{"compound": "amorphous BPO4 on 4H-SiC", "method": "ML-r²SCAN with hybrid band edges", "remark": "a learned potential made the glass; this method failed a lab check", "conduction band step from 4H-SiC to BPO₄ [eV]": 4.5}